At the ML-r²SCAN level, Ca2LaZn2 (P4/mbm) shows an elastic shear modulus of 17.0 GPa. At the ML-r2SCAN+rVV10 level, PbSrRb2Br6 (P21/c) shows an elastic shear modulus of 7.5 GPa. According to ML-r2SCAN+U, WAs2O7 (C2) has an elastic shear modulus of 27.1 GPa. According to ML-r2SCAN+rVV10, BiTlGe2Te6 (R-3m) has an elastic shear modulus of 10.7 GPa. At the ML-r²SCAN level, RbSbSiS4 (P21/m) shows an elastic shear modulus of 7.8 GPa. At the ML-r²SCAN level, AlGa2Rh2NiHf3 (Amm2) shows an elastic shear modulus of 70 GPa. According to ML-r2SCAN+U, Sr23Si8XeO40 (P4) has an elastic shear modulus of 49 GPa. At the ML-r²SCAN level, NbInCoSe3 (R-3m) shows an elastic shear modulus of 21.1 GPa. At the ML-r²SCAN level, PtGa12ScZr2 (P4/mmm) shows an elastic shear modulus of 37.3 GPa. At the ML-r²SCAN level, Tc4LaGe2 (Cmmm) shows an elastic shear modulus of 81 GPa. At the ML-r²SCAN level, AlMgNa4As3 (P-1) shows an elastic shear modulus of 19.6 GPa. According to ML-r²SCAN, La2Zr5O13 (P-1) has an elastic shear modulus of 70 GPa. According to ML-r2SCAN+rVV10, BiSrCsBr6 (P312) has an elastic shear modulus of 4.76 GPa. According to ML-r²SCAN, AgSr4 (Fdd2) has an elastic shear modulus of 7.1 GPa. At the ML-r²SCAN level, VTaC (P3m1) shows an elastic shear modulus of 126 GPa. According to ML-r²SCAN, NbInBO3N (Cc) has an elastic shear modulus of 29.6 GPa. According to ML-r²SCAN, LaMgSi2 (I41/amd) has an elastic shear modulus of 56 GPa. At the ML-PBEsol level, Zr7Nb8Ga (Pm-3m) shows an elastic shear modulus of 27.4 GPa. According to ML-r²SCAN, In4Hf5C6N2HF (R3m) has an elastic shear modulus of 77 GPa. According to ML-r2SCAN+U, CrCuAuO4 (P2/c) has an elastic shear modulus of 50 GPa. At the ML-r2SCAN+U level, K2MnO6H6 (I-4m2) shows an elastic shear modulus of 14.2 GPa. According to ML-r²SCAN, BaNdZnGe2 (P-3m1) has an elastic shear modulus of 31.0 GPa. At the ML-r²SCAN level, Ni5Ir10Au3 (P4/mmm) shows an elastic shear modulus of 108 GPa. At the ML-r²SCAN level, Ca7Pd2Ag2 (Ibam) shows an elastic shear modulus of 13.7 GPa. According to ML-r²SCAN, GaInSrBa (Amm2) has an elastic shear modulus of 13.5 GPa. At the ML-PBEsol level, GaScO3 (R-3) shows an elastic shear modulus of 82 GPa. At the ML-r²SCAN level, RePr3Si3 (Pnma) shows an elastic shear modulus of 49 GPa. At the ML-r²SCAN level, Cs2PdCu (Cmcm) shows an elastic shear modulus of 5.8 GPa. At the ML-r²SCAN level, AlRuPr (P4/nmm) shows an elastic shear modulus of 33.5 GPa. According to ML-r2SCAN+U, ScHg2O4 (P63/mmc) has an elastic shear modulus of 19.1 GPa. At the ML-r²SCAN level, CaBa2B18 (P3112) shows an elastic shear modulus of 130 GPa. At the ML-r2SCAN+rVV10 level, UNa2O2Cl4 (C2/m) shows an elastic shear modulus of 9.3 GPa.